Wherever a method is named below, the value is a machine-learned estimate of what it would give, not a calculation or measurement. Some random noise has been added.

Question: For a defect pair in SnO2 with Co occupying one Sn site next to Na at an interstitial site (remark: all defects neutral), what is the pair binding energy in estimated HSE06? Answer: 3.17 eV.
Estimated neutral-pair binding energy for Pt at an interstitial site immediately neighbouring the F interstitial in Ge (Fd-3m) (estimated HSE06): 1.2 eV.
According to estimated HSE06, the defect binding energy (pair and separate parts all uncharged, positive means bound) for the nearest-neighbour configuration of substitutional W on the Ge site and Fe at an interstitial site in Ge (Fd-3m) equals 2.2 eV.
Checked the estimated r2SCAN interfacial work of separation for the In(101)/wurtzite-type ZnO(10-10) boundary decorated with N at 2.6 atoms per nm² (remark: not checked against measurements) and got about 1.2 J/m².
If estimated HSE06 is used for a pair of adjacent defects in ZnSe (F-43m) comprising interstitial Ni and one Pt atom in an interstitial position, the resulting neutral complex binding energy is 1.4 eV.
Next is SiGe, ordered as zinc blende (the real alloy is random) containing Mg on the Ge sublattice and one O atom in place of a host Si atom as nearest neighbours, where estimated HSE06 puts the complex binding energy (sum of the two neutral formation energies minus that of the neutral pair) at about 3.2 eV.
For substitutional H on the O site directly beside an interstitial S atom in litharge-type SnO, the estimated HSE06 defect binding energy (pair and separate parts all uncharged, positive means bound) is about 0.89 eV.
